Output of a DFT surrogate.

ML-r²SCAN gives a dilute Cu solute in Li (Fm-3m) a ΔH_sol (elemental solute reference) of 0.13 eV. ML-r2SCAN+rVV10 predicts that the tetragonal Ag₂CaSiS₄(001) surface (I4/m, #87) has a surface energy per unit area of 0.46 J m⁻². ML-r2SCAN+rVV10 predicts that amorphous C40Hf27Zr20Si13 oxynitride with 19% N (remark: a learned potential made the glass) has a formation energy E_f of -2.66 eV atom⁻¹. ML-r²SCAN gives AlCdNSe (R3m) a bulk modulus B0 of 100 GPa. ML-r2SCAN with HSE06 band edges predicts that HfNi₂Ga in contact with InP(110) (remark: this method failed a lab check) has an n-type SBH of 0.22 eV. ML-HSE06+SOC predicts that In0.25Ga0.75N/In0.0625Al0.9375N on AlN(0001) (remark: this method failed a lab check) has an electron barrier from In₀.₂₅Ga₀.₇₅N into In₀.₀₆₂₅Al₀.₉₃₇₅N of 1.68 eV. ML-HSE06 predicts that the (100) surface of V2O5 (Cm) (from the bulk band edges) has a valence band maximum below the vacuum level of 9.27 eV. ML-r2SCAN+U gives the Fe–Ge antisite pair in monoclinic Fe₇Mn₂YGe₁₄O₅₂ (Cc, #9) (charge: 0) a swap energy ΔE_swap for two nearby atoms of 0.06 eV. ML-r2SCAN+rVV10 with HSE06 band edges predicts that Pmn2₁ Cu₂HgSiS₄(010) on P3̄m1 Mg₃Sb₂(101̄1) has a hole barrier from Cu₂HgSiS₄ into Mg₃Sb₂ of -1.53 eV. ML-r²SCAN gives an amorphous SiO₂–HfO₂ dielectric stack incorporating a layer of P–Ra–O with cation fractions of 75% P and 25% Ra (remark: a learned potential made the glass; this method failed a lab check; the HfO2 is largely crystalline) a change in threshold voltage of -0.755 V. ML-r²SCAN gives BiAlWO6 (Pna21) a CBM effective mass of 1.71 m_e. ML-HSE06 gives O replacing F in rhombohedral NaRb₃KF₅ (R3̄m, #166) (remark: further charges may be stable) a (0/−1) acceptor level above the valence band of 4.60 eV. ML-r2SCAN+D3 gives amorphous As₂₉Se₁₇S₅₄ (at.%) (remark: a learned potential made the glass) an estimated energy gap excluding band tails of 1.99 eV. ML-r²SCAN gives PbRhTeO6 (P-31c) a shear elastic modulus of 45.7 GPa. ML-r2SCAN with HSE06 band edges gives TaRh₃ in contact with N-terminated diamond(001) (remark: this method failed a lab check) an n-type SBH of 3.25 eV. ML-r²SCAN gives monoclinic CuCrAsO₄ (C2/c, #15) a CBM effective mass of 0.63 m_e.